Task: estimate the ML-r²SCAN+rVV10 result for tetragonal Ta2Ni(110) grown on cubic Rb2Te(110), coincidence cell 2 (remark: this method failed a lab check).
Answer: interfacial work of separation 1.28 J/m2

Q: What does ML-DFT (r2SCAN) give for the (3-1-24) surface of In2Pt5Au2 [R3]?
A: The surface energy σ is 1.24 J/m2.

Task: estimate the ML-r²SCAN+rVV10 with HSE06 band edges result for hexagonal MoS2(0001) with an antifluorite Mg2Si(110) overlayer.
Answer: valence band discontinuity ΔE_v (positive if higher in the film) 0.90 eV

Q: What does ML-r²SCAN+rVV10 with HSE06 band edges give for Al(001) on LiNbO3(11−20) (lithium niobate structure)?
A: The Φ_Bn is 0.53 eV.